Surrogate-model predictions

Sr₂O₄ (No. 114) / ML-DD-r²SCANH with spin-orbit coupling / estimated VBM–CBM gap 6.90 eV
CaBaGe (No. 62) / ML-r2SCAN meta-GGA / average LTC at 300 K excluding isotope scattering, from r2SCAN Boltzmann transport calculations 1.54 W m⁻¹ K⁻¹
Ca2ZnHfO5 (Cmc21) / ML-r2SCAN meta-GGA / formation energy -3.06 eV per atom
C₁₅H₁₀O₆Cu (No. 13) / ML-r²SCAN+rVV10 / estimated VBM–CBM gap 1.69 eV
CsAgTe4 (P212121) / ML-r²SCAN+rVV10, quasi-harmonic to first order / mean linear thermal expansion coefficient at 300 K from r2SCAN 24.7 10⁻⁶/K
CdCo on amorphous HfO2 / ML-r2SCAN meta-GGA (remark: a learned potential made the glass; this method failed a lab check) / WF_eff 3.79 eV
amorphous silicon barium indium oxide (Si₀.₆₃Ba₀.₂₃In₀.₁₄O₁.₇) / ML-r²SCAN+rVV10 (remark: a learned potential made the glass) / formation energy E_f -2.92 eV per atom
CaTiO3 (Pm-3m), Ca migration by the interstitial mechanism, charge: 2, path: the easiest / ML-r²SCAN on a learned potential's paths / migration energy barrier 0.84 eV
amorphous Si65Te35 oxynitride with 63% N / ML-r²SCAN with HSE06's shift (remark: a learned potential made the glass; this method failed a lab check) / estimated optical band gap (Tauc) 2.94 eV
SiGe (110) covered by MoIr₃ / ML-r2SCAN meta-GGA / areal energy density of the interface 0.48 J/m²
a-B₂₈.₉P₁₀.₇O₄₁.₁N₁₉.₃ / ML-r²SCAN+rVV10 (remark: a learned potential made the glass) / modulus of elasticity in tension 68 GPa
amorphous SiO2/HfO2 with an oxide layer of 50% C and 50% Ge / ML-r2SCAN meta-GGA (remark: a learned potential made the glass; this method failed a lab check; the HfO2 is largely crystalline) / gate threshold voltage shift -0.340 V